| formula | space group | system | theory | remark | result |
|---|---|---|---|---|---|
| SiO<sub>2</sub>/HfO<sub>2</sub> (amorphous, oxide dipole layer with Pb/Mo = 75/25) | - | - | ML-r2SCAN | a learned potential made the glass; this method failed a lab check; the HfO2 is largely crystalline | threshold voltage shift ΔV<sub>th</sub> -0.751 V |
| Ni(111)/1L MoSi<sub>2</sub>N<sub>4</sub> contact | - | - | ML-r2SCAN+rVV10 with HSE06 band edges | this method failed a lab check | Schottky barrier height for electrons 0.23 eV |
| largely disordered PbTi deposited on amorphous HfO<sub>2</sub>, with 4.5 interfacial O atoms per nm² | - | - | ML-r2SCAN | a learned potential made the glass | work per unit area to separate the interface without relaxation 3.24 J/m2 |
| Pd5Cu2Ga | Pbam | (111) surface | ML-r2SCAN | - | specific surface energy 1.62 J/m2 |
| NaLaGa<sub>4</sub>S<sub>8</sub> | Fddd, No. 70 | V<sub>S</sub> center | ML-r2SCAN with HSE06 band edges | further charges may be stable | E(0/-) - E<sub>VBM</sub> 2.83 eV |
| Bi2MnS4 | C2/m | - | ML-HSEsol | without LO-TO splitting | highest phonon wavenumber at q = 0 (without LO–TO splitting) 312 cm⁻¹ |
| cubic ScF<sub>3</sub>(110)/orthorhombic Pd<sub>3</sub>S(001) | - | - | ML-r2SCAN+rVV10 | this method failed a lab check | work of separation 0.73 J/m2 |
| non-crystalline Ge<sub>0.97</sub>Sc<sub>0.03</sub>O<sub>1.1</sub>N<sub>0.59</sub> | - | - | ML-r2SCAN | a learned potential made the glass | estimated band gap including tail states 2.54 eV |
| Cu<sub>2</sub>MnCr<sub>3</sub>Se<sub>8</sub> | R-3m, No. 166 | - | ML-r2SCAN | without LO-TO splitting | highest phonon wavenumber at q = 0 (without LO–TO splitting) 283 cm⁻¹ |
| film of Cu(111) on PbO(001) (litharge type) | - | - | ML-r2SCAN+rVV10 with HSE06 band edges | - | Schottky barrier height for electrons 0.68 eV |
| film of Pd(111) on Y<sub>2</sub>Si<sub>2</sub>O<sub>7</sub>(111) (thortveitite type) | - | - | ML-r2SCAN+rVV10 with HSE06 band edges | - | Schottky barrier height for electrons 3.16 eV |
| Nd<sub>3</sub>ScSi<sub>2</sub>S<sub>10</sub> | P-1, No. 2 | - | ML-r2SCAN | - | hole effective mass m<sub>p</sub>* 2.06 m_e |